ML estimates for real and hypothetical materials.

ML-r2SCAN+rVV10 run on tetragonal Cs4Sr3Br10 (cesium strontium bromide) (I4/mmm) finished: electron effective mass = 0.39 m_e
ML-r2SCAN+rVV10 run on C8H22N2O7 (P21) finished: electron effective mass = 7.3 m_e
ML-r2SCAN+U+rVV10 run on monoclinic GeIBr (P21/c) finished: electron effective mass = 0.53 m_e
ML-r²SCAN run on orthorhombic barium chlorovanadate (Amm2) finished: electron effective mass = 8.5 m_e
ML-r2SCAN+rVV10 run on orthorhombic Sr2BiGaS5 (strontium bismuth gallium sulfide) (Cmc21) finished: electron effective mass = 0.42 m_e
ML-r2SCAN+rVV10 run on monoclinic K2BaThS4 (potassium barium thorium sulfide) (C2/c) finished: electron effective mass = 0.86 m_e
ML-r²SCAN run on orthorhombic potassium uranate (Cmmm) finished: electron effective mass = 19.2 m_e
ML-r2SCAN+rVV10 run on tetragonal Rb4Hg3Cl10 (rubidium mercury chloride) (I4/mmm) finished: electron effective mass = 0.34 m_e
ML-r2SCAN+rVV10 run on monoclinic C14F14Cl2N4Pb (P2/c) finished: electron effective mass = 4.4 m_e
ML-r2SCAN+U run on triclinic CaLa2RhO6 (calcium lanthanum rhodium oxide) (P-1) finished: electron effective mass = 9.5 m_e
ML-r²SCAN run on P2Pb3SeO7 (P1) finished: electron effective mass = 0.74 m_e
ML-r²SCAN run on rhombohedral Na4YHo3S8 (sodium yttrium holmium sulfide) (R-3m) finished: electron effective mass = 0.56 m_e
ML-r2SCAN+rVV10 run on Cs2YBiSe4 (P-1) finished: electron effective mass = 0.53 m_e
ML-r²SCAN run on LiScNiSn (F-43m) finished: electron effective mass = 1.08 m_e
ML-r²SCAN run on tetragonal KAcHfO4 (potassium actinium hafnium oxide) (I4mm) finished: electron effective mass = 0.61 m_e
ML-r²SCAN run on Bi8VSb7O32 (P-1) finished: electron effective mass = 4.2 m_e
ML-r2SCAN+rVV10 run on Zn7In2Ge3Te4P8 (Pmn21) finished: electron effective mass = 0.29 m_e
ML-r2SCAN+U+rVV10 run on triclinic K6U4CuBr6Cl15 (P-1) finished: electron effective mass = 15.4 m_e
ML-r2SCAN+rVV10 run on triclinic C28H28N4O2S2 (P-1) finished: electron effective mass = 5.8 m_e
ML-r²SCAN run on rhombohedral bismuth fluoride (R-3c) finished: electron effective mass = 0.83 m_e
ML-r²SCAN run on trigonal Al3Ti2SbSiO13 (P3) finished: electron effective mass = 6.9 m_e
ML-r2SCAN+U run on monoclinic BiV3O8 (bismuth vanadium oxide) (Cm) finished: electron effective mass = 4.6 m_e
ML-HSE06 with spin-orbit coupling where it matters, over all directions run on triclinic Mg3Be12Zn4CdTe20 (P-1) finished: electron effective mass = 0.49 m_e
ML-r²SCAN run on monoclinic CsHf(HPO4)2 (P21/c) finished: electron effective mass = 4.0 m_e